# Values estimated by a neural network for materials that may not exist (not simulated directly)

When Zn2SnNpO6 (R3, #146) is calculated with ML-r2SCAN shifted to the HSE06 gap, the α_dir(589 nm) is 0.0 per μm.
When ScIn(BO3)2 (R-3, #148) is calculated with ML-r2SCAN shifted to the HSE06 gap, the α_dir(589 nm) is 0.0 per μm.
We ran ML-r2SCAN+rVV10 shifted to the HSE06 gap on AgBr (P42/ncm) and found that its α_dir(589 nm) is 0.0 per μm.
When C7H7BrCoN2O4 (C2/c) is calculated with ML-r2SCAN+rVV10 shifted to the HSE06 gap, the α_dir(589 nm) is 0.0 per μm.
We ran ML-r2SCAN shifted to the HSE06 gap on AuGaS2 (Cc, #9) and found that its α_dir(589 nm) is 0.0 per μm.
We ran ML-r2SCAN shifted to the HSE06 gap with spin–orbit coupling on RaNiIO6 (P312, #149) and found that its α_dir(589 nm) is 0.3 per μm.
When Ba2Ru3O9(OPt) (P212121) is calculated with ML-r2SCAN shifted to the HSE06 gap, the α_dir(589 nm) is 23.5 per μm.
When HgZnAsI (Pna2_1, #33) is calculated with ML-r2SCAN+rVV10 shifted to the HSE06 gap, the α_dir(589 nm) is 0.8 per μm.
When B17H17Se2 (C2/c, #15) is calculated with ML-r2SCAN+rVV10 shifted to the HSE06 gap, the α_dir(589 nm) is 0.0 per μm.
When Li6ZnPd2O8 (C2/c) is calculated with ML-r2SCAN shifted to the HSE06 gap, the α_dir(589 nm) is 0.0 per μm.
We ran ML-r2SCAN shifted to the HSE06 gap on SrB2S4 (P2_1/c, #14) and found that its α_dir(589 nm) is 0.0 per μm.
We ran ML-r2SCAN shifted to the HSE06 gap on Na6TiSeSF6 (P-1, #2) and found that its α_dir(589 nm) is 0.0 per μm.
When Cl3AtHg2 (P-3m1) is calculated with ML-r2SCAN shifted to the HSE06 gap with spin–orbit coupling, the α_dir(589 nm) is 0.4 per μm.
We ran ML-r2SCAN shifted to the HSE06 gap on K4Mg2NpTaO9 (P-1, #2) and found that its α_dir(589 nm) is 0.0 per μm.
We ran ML-r2SCAN+rVV10 shifted to the HSE06 gap on C16H24Cl4N2Si (P2/m, #10) and found that its α_dir(589 nm) is 0.0 per μm.
We ran ML-r2SCAN shifted to the HSE06 gap on Ba4AgTa3O12 (Im-3m, #229) and found that its α_dir(589 nm) is 0.0 per μm.
We ran ML-r2SCAN+U shifted to the HSE06 gap on GdCr3(NiO3)4 (P1) and found that its α_dir(589 nm) is 18.4 per μm.
When Rb2Na3H5 (C2/m, #12) is calculated with ML-r2SCAN+rVV10 shifted to the HSE06 gap, the α_dir(589 nm) is 0.0 per μm.
When InAt (Cmcm) is calculated with ML-r2SCAN+rVV10 shifted to the HSE06 gap, the α_dir(589 nm) is 20.3 per μm.
We ran ML-r2SCAN shifted to the HSE06 gap on CaCdCuPd2O6 (P-1, #2) and found that its α_dir(589 nm) is 5.7 per μm.
When ScGeSe3 (P2_1/c, #14) is calculated with ML-r2SCAN+rVV10 shifted to the HSE06 gap, the α_dir(589 nm) is 0.4 per μm.
When TlSnBrF2 (P21/m) is calculated with ML-r2SCAN+rVV10 shifted to the HSE06 gap, the α_dir(589 nm) is 0.0 per μm.
When BiIn11W12O48 (Cmmm) is calculated with ML-r2SCAN+U shifted to the HSE06 gap, the α_dir(589 nm) is 1.7 per μm.
When MgMnIn4Te8 (P-4, #81) is calculated with ML-r2SCAN+rVV10 shifted to the HSE06 gap, the α_dir(589 nm) is 2.3 per μm.
We ran ML-r2SCAN shifted to the HSE06 gap on InTi2(PO4)3 (R-3c, #167) and found that its α_dir(589 nm) is 0.0 per μm.
We ran ML-r2SCAN+rVV10 shifted to the HSE06 gap on Ga20H36N6NiS2 (C2/c, #15) and found that its α_dir(589 nm) is 0.0 per μm.
When LaOI (Pbca, #61) is calculated with ML-r2SCAN+rVV10 shifted to the HSE06 gap, the α_dir(589 nm) is 0.0 per μm.
We ran ML-r2SCAN+rVV10 shifted to the HSE06 gap on C22H36N4O12 (P-1, #2) and found that its α_dir(589 nm) is 0.0 per μm.
We ran ML-r2SCAN+rVV10 shifted to the HSE06 gap on YPSe4 (P-1, #2) and found that its α_dir(589 nm) is 0.1 per μm.
When C28H26N4S4 (P-1) is calculated with ML-r2SCAN+rVV10 shifted to the HSE06 gap, the α_dir(589 nm) is 0.5 per μm.
When Rb2CaZn8Ge9O28 (P2, #3) is calculated with ML-r2SCAN shifted to the HSE06 gap, the α_dir(589 nm) is 0.0 per μm.
We ran ML-r2SCAN shifted to the HSE06 gap on RbAg3Se2 (C2/m, #12) and found that its α_dir(589 nm) is 10.0 per μm.